Task: estimate the ML-r2SCAN+rVV10 with HSE06 band edges result for the Ga2Te5(101)/RuSe2(100) interface.
Answer: valence band offset ΔEv (positive if lower in the substrate) 0.47 eV

Task: estimate the ML-r2SCAN+rVV10 with HSE06 band edges result for the Al4CO4(010)/GeSb2Te4(0001) interface, fit 2.
Answer: valence band offset ΔEv (positive if lower in the substrate) -3.37 eV

Q: What does ML-r2SCAN+rVV10 with HSE06 band edges give for P4/nmm LaCuOSe(100) on I-43m Li3NbO4(110)?
A: The valence band offset ΔEv (positive if lower in the substrate) is 3.21 eV.

Task: estimate the ML-r2SCAN+rVV10 with HSE06 band edges result for F-43m BeTe(110) on Cc Ga2Se3(010).
Answer: valence band offset ΔEv (positive if lower in the substrate) 0.67 eV